1. CsLiCdInCl8 (P-1): ML-HSE06 hybrid DFT predicted Eg^SOC 1.5 eV
2. Ta₂V₄Au₃C₃ (C2/c): ML-r2SCAN meta-GGA predicted Eg^SOC 0.0 eV
3. KMnAlCu₆S₇ (P2/m): ML-HSE06 hybrid DFT predicted Eg^SOC 1.8 eV
4. Ba₄ZrTeWO₁₂ (P2₁): ML-r2SCAN+U predicted Eg^SOC 3.4 eV
5. La₈Rh₃Au₂ (C2/m): ML-r2SCAN meta-GGA predicted Eg^SOC 0.0 eV
6. Y3AuGe3 (C2/m): ML-r2SCAN meta-GGA predicted Eg^SOC 0.0 eV
7. Li3PaSe4 (P2/c): ML-HSE06 hybrid DFT predicted Eg^SOC 2.1 eV
8. YRh₄In₃ (P4/mmm): ML-r2SCAN meta-GGA predicted Eg^SOC 0.0 eV
9. Ag2SeOF4 (Cmcm): ML-r2SCAN+rVV10 predicted Eg^SOC 2.7 eV
10. Al₃Sb₃MoSe₄ (Pbcm): ML-HSE06 hybrid DFT predicted Eg^SOC 1.2 eV
11. Sc₄RuRh₂Pt (R-3m): ML-r2SCAN meta-GGA predicted Eg^SOC 0.0 eV
12. SbSe2 (C2/m): ML-HSE06 hybrid DFT predicted Eg^SOC 1.0 eV
13. BiH2I (R-3m): ML-r2SCAN+rVV10 predicted Eg^SOC 1.3 eV
14. RbPNiO₆ (P-31c): ML-r2SCAN meta-GGA predicted Eg^SOC 1.4 eV
15. SrLaO(OH)Se (R-3m): ML-HSE06 hybrid DFT predicted Eg^SOC 3.4 eV
16. K4Ba2SnP4 (Cc): ML-HSE06 hybrid DFT predicted Eg^SOC 1.5 eV
17. Cr₅GeS₈ (I4/mcm): ML-r2SCAN meta-GGA predicted Eg^SOC 0.0 eV
18. ThIF₃ (C2/m): ML-HSE06 hybrid DFT predicted Eg^SOC 3.6 eV
19. PbSnP₂S₆ (P-1): ML-HSE06 hybrid DFT predicted Eg^SOC 2.1 eV
20. SbAsSe2S (P21/c): ML-HSE06+D3 predicted Eg^SOC 1.7 eV
21. Ag₂InTe (P2₁/m): ML-r2SCAN+rVV10 predicted Eg^SOC 0.0 eV
22. Al₂ZnBi₄As₃O₁₅ (P2₁): ML-HSE06 hybrid DFT predicted Eg^SOC 1.8 eV
23. Bi₂₄SiGeO₄₀ (P23): ML-r2SCANh predicted Eg^SOC 3.3 eV
24. Sc₃PdGa₂ (P4/mmm): ML-r2SCAN meta-GGA predicted Eg^SOC 0.0 eV